Read every value below as a machine-learned estimate of what the stated method would give, not as a calculation or measurement. Some random noise has been added.

Applied to the defect in silicon made by adding an interstitial Al atom to the dopant-decorated vacancy Be3V, ML-predicted HSE06 gives the trap binding energy (last interstitial only, all species neutral, positive if trapped) as 3.4 eV.
Entry for one Pd atom in place of a host Ge atom as a nearest neighbour of one Zn atom in place of a host Si atom in SiGe, ordered as zinc blende (the real alloy is random): ML-predicted HSE06 complex binding energy (sum of the two neutral formation energies minus that of the neutral pair) = 0.75 eV.
The ML-predicted HSE06 prediction for the pair dissociation energy (energy needed to split the neutral pair into isolated neutral defects) of the 1NN complex of the Ta_i defect with the Bi-on-P substitution in zinc-blende InP is about 0.20 eV.
Within the ML-predicted r2SCAN approximation, the interface segregation energy (lowest-energy interface site minus semiconductor bulk site) for the B interstitial at an interface site in the Nb3Ge/Si(111) stack (remark: an idealized interface) takes the value about -3.39 eV.
As for a film of Cu(111) on β-YF3-type YF3(010) with 7.2e14 atoms/cm² of C at the interface (remark: this method failed a lab check: a work of adhesion's change between two substrates), the interfacial work of separation (both surfaces relaxed, impurity retained by the one that binds it more strongly) with ML-predicted r2SCAN+rVV10 comes out at 0.33 J/m².
Property: film-substrate work of separation (including relaxation, with the impurity remaining on the surface where it is more stable); system: the interface between Mo(110) and TaN-ended ε-Fe2N-type Ta2N(11-21) containing 1.4e15 atoms/cm² of Ti (remark: not checked against measurements); ML-predicted r2SCAN value: about 4.4 J/m2.
For the pair dissociation energy (energy needed to split the neutral pair into isolated neutral defects) of the Te monovacancy adjacent to an empty Te lattice site in CdTe, ML-predicted HSE06 yields 1.17 eV.
Next is the Pd_i defect sitting between the HfNi2Si2 film and the Si(001) surface (remark: an idealized interface), where ML-predicted r2SCAN puts the segregation energy (minimum dopant energy over interface sites minus its energy within the semiconductor) at -1.98 eV.
If you need the film-substrate work of separation (including relaxation, with the impurity remaining on the surface where it is more stable) for NiSi(111) (MnP structure) coated with Sb(0001), with H at 1.71 monolayer coverage at the boundary (remark: not checked against measurements), ML-predicted r2SCAN gives about 0.0 J/m².
The entry for the CuAu(101)/cuprite-type Cu2O(111) junction incorporating 1.4e15 atoms/cm² of Mg (remark: this method failed a lab check: a work of adhesion's change between two substrates) records the ML-predicted r2SCAN+rVV10 separation energy per unit area (after relaxation, impurity kept on the side that minimizes the energy) as 2.0 J/m².
What does ML-predicted HSE06 give for the defect-pair binding energy of the nearest-neighbour configuration of Na occupying one W site and Te on the Se sublattice in bulk 2H-WSe2 (remark: all defects neutral)? about 0.40 eV.
Our ML-predicted r2SCAN estimate of the relaxed work of separation (impurity left on the energetically preferred surface) for an overlayer of Ag(111) on Si2N2O(010) (sinoite structure) with 2/3 ML of N at the buried interface (remark: not checked against measurements) is about 0.1 J/m².
Checked the ML-predicted HSE06 pair binding strength (energy by which the neutral pair lies below its separate neutral constituents) for one Hf atom in an interstitial position as a nearest neighbour of a single Cd atom replacing B in cubic BN and got 4.7 eV.
With ML-predicted r2SCAN, the segregation energy (best interface site versus semiconductor bulk, negative values favour pile-up) for Nb3Ge on SiGe(110) with B on the Si sublattice at the interface (remark: an idealized interface) is about -0.21 eV.
The ML-predicted HSE06 number for the binding energy (neutral pair relative to its separate neutral parts, positive if bound) of SiGe (F-43m) containing one H atom in place of a host Si atom and one Cr atom in an interstitial position as nearest neighbours is 1.98 eV.
As for Nb on the Al sublattice immediately neighbouring a single Se atom replacing As in AlAs, the defect binding energy (pair and separate parts all uncharged, positive means bound) with ML-predicted HSE06 comes out at 0.43 eV.
